{"compound": "6H-SiC(0001)–Ti3Ir interface", "method": "ML-r2SCAN meta-GGA", "interface energy [J/m²]": 0.75}
{"compound": "MoNi4 on AlSb(001)", "method": "ML-r2SCAN meta-GGA", "interface energy [J/m²]": 0.38}
{"compound": "GaN(0001)–Sn interface", "method": "ML-r2SCAN meta-GGA", "interface energy [J/m²]": 1.13}
{"compound": "ZnS(001)–ZrSi interface", "method": "ML-r2SCAN meta-GGA", "interface energy [J/m²]": -0.04}
{"compound": "YRh on AlGaSb2(001)", "method": "ML-r2SCAN meta-GGA", "interface energy [J/m²]": -0.19}
{"compound": "AlGaAs2(110)–LaSi2 interface", "method": "ML-r2SCAN meta-GGA", "interface energy [J/m²]": 0.01}
{"compound": "Ga2AsSb(001)–LaGe interface", "method": "ML-r2SCAN meta-GGA", "interface energy [J/m²]": -0.48}
{"compound": "GaN(000-1)–Tl interface", "method": "ML-r2SCAN meta-GGA", "interface energy [J/m²]": 1.64}
{"compound": "InGaP2(001)–YIr2 interface", "method": "ML-r2SCAN meta-GGA", "interface energy [J/m²]": 0.02}
{"compound": "AlGaAs2(001)–ZrGe2 interface", "method": "ML-r2SCAN meta-GGA", "interface energy [J/m²]": 0.17}
{"compound": "AlGaAs2(110)–Yb3Ge5 interface", "method": "ML-r2SCAN meta-GGA", "interface energy [J/m²]": 0.09}
{"compound": "In2AsP(110)–ErSb interface", "method": "ML-r2SCAN meta-GGA", "interface energy [J/m²]": -0.04}